Estimates, from a fitted model

# ML-estimated band gap [eV]; ML-estimated thermal expansion coefficient α [10⁻⁶/K]; ML-estimated Debye temperature [K]; ML-estimated energy of formation [eV/atom]
NdBeB3O7 [Cmme], 7.1 7.5 670 -3.08
Li2Ga2PbS6 [Fdd2], 2.7 11.8 250 -0.94
Bi5ClO7, 2.9 17.1 200 -1.26
SnZr2PSe10, 1.3 14.0 180 -0.79
CeSO3, 3.2 12.0 390 -2.70
In0.8As1.2Se3, 1.5 14.8 180 -0.32
In7Al0.92Cd0.08P8, 1.7 4.9 310 -0.38
EuAgS2, 1.7 13.3 220 -1.39
RbSmTe2, 2.2 18.4 170 -1.60
FeGa1.38Al1.62 [P4_2/mnm], 0.32 12.5 470 -0.27
Cd0.97Zn0.03O, 2.5 13.8 340 -1.34
LaTbCuO3, 2.5 10.9 360 -3.00
MoS1.3Se0.7, 1.8 8.3 290 -0.92
ZnCoTe2, 1.1 9.6 210 -0.32
K3InSb2As2Ga2, 0.8 20.2 200 -0.47
MgN2Zn2, 1.9 13.8 520 -0.42
Sr8Al10B12O41, 5.9 8.2 450 -3.18
CsPbBr1.76Cl1.24, 2.6 29.0 130 -1.52
Fe1.9In0.1O3, 2.2 9.5 560 -1.70
FeBr3O9, 2.5 23.3 270 -0.25
Hf3TePdO9, 2.2 6.2 350 -2.74
LiNO2 [Imm2], 3.2 34.2 360 -1.00
BaCe2N2O2, 2.3 10.7 320 -2.58
Se0.95Pd0.05, 1.5 27.8 160 0.01